{"formula": "Ba9In3O2", "sg": "P-3m1", "case": "(01-12) surface", "xc": "ML-r²SCAN+rVV10", "surface energy γ [J/m2]": 0.51}
{"formula": "orthorhombic BaAu₂GeS₄", "sg": "No. 50", "case": "(100)-oriented surface", "xc": "ML-r2SCAN meta-GGA", "surface energy γ [J/m2]": 0.29}
{"formula": "YTa2O6", "sg": "C2/m", "case": "(10-1) surface", "xc": "ML-r2SCAN meta-GGA", "surface energy γ [J/m2]": 0.95}
{"formula": "orthorhombic LaSiAsSb₂", "sg": "No. 33", "case": "(120)-oriented surface", "xc": "ML-r2SCAN meta-GGA", "surface energy γ [J/m2]": 0.58}
{"formula": "orthorhombic La₂SSe₂", "sg": "No. 62", "case": "(301)-oriented surface", "xc": "ML-r²SCAN+rVV10", "surface energy γ [J/m2]": 0.76}
{"formula": "orthorhombic RbPbPS₄", "sg": "No. 62", "case": "(100)-oriented surface", "xc": "ML-r²SCAN+rVV10", "surface energy γ [J/m2]": 0.27}
{"formula": "monoclinic Rb₃Li(BF₄)₄", "sg": "No. 6", "case": "(110)-oriented surface", "xc": "ML-r2SCAN meta-GGA", "surface energy γ [J/m2]": 0.17}
{"formula": "PdO2", "sg": "C2", "case": "(101) surface", "xc": "ML-r2SCAN meta-GGA", "surface energy γ [J/m2]": 1.20}